Estimated by a model fitted to DFT

| formula | functional | remark | work of separation [J/m²] |
|---|---|---|---|
| cubic RuAl (110)/tetragonal BiOF (001) | ML-r²SCAN+rVV10 | this method failed a lab check: work of separation | 0.88 |
| orthorhombic BaCl2 (100)/cubic ScPtSb (100) | ML-r²SCAN+rVV10 | - | 0.74 |
| tetragonal Ti4O5 (001)/ε-Cu15Si4 (100) | ML-r²SCAN+rVV10 | - | 1.98 |
| cubic LuRh2 (111)/rhombohedral Fe2O3 (0001) | ML-r²SCAN+rVV10 | this method failed a lab check: work of separation | 4.46 |
| body-centered tetragonal In (001)/cubic Si (100) | ML-r²SCAN+rVV10 | this method failed a lab check: work of separation | 1.5 |
| Pa-3 RuS2(100) on Pnma CaZrO3(010) | ML-r²SCAN+rVV10 | - | 0.99 |
| P63/mmc CuAlO2(11-20) on P2/c GdTaO4(001) | ML-r²SCAN+rVV10 | - | 1.94 |
| Zr (0001)/TaN-ended TaN (0001) (ε-TaN type) | ML-r²SCAN+rVV10 | this method has passed no lab check, and failed one on pairs that react | 5.18 |
| rhombohedral KSmS2 (10-14)/orthorhombic Sr2PdO3 (001) | ML-r²SCAN+rVV10 | - | 0.78 |
| fcc Au (111)/cubic SrTl (110) | ML-r²SCAN+rVV10 | - | 2.05 |
| cubic TiIr3 (111)/hexagonal Ta2AlC (0001) | ML-r²SCAN+rVV10 | - | 6.12 |
| I41md TaAs(101) on I4/mmm MoSi2(110) | ML-r²SCAN+rVV10 | - | 2.76 |